Machine-learning estimates, not calculations

Calculations on vacancy-mediated Sr diffusion on the C sublattice in 4H-SiC (P63mc) (neutral) with surrogate r2SCAN yield a migration barrier of 4.96 eV.